Machine-learning estimates, not calculations

[surrogate HSE06] alpha-Al2O3, La–Ga defect pair (La_Al–Ga_Al) (remark: shallow levels aren't counted): transition level above valence band (+1/0) = 0.87 eV
[surrogate HSE06] 4H-SiC, Bi–As defect pair (Bi_Si–As_C): binding energy (positive if they attract) (As_C(+1) + Bi_Si(-1) → As_C–Bi_Si(0)) = 0.54 eV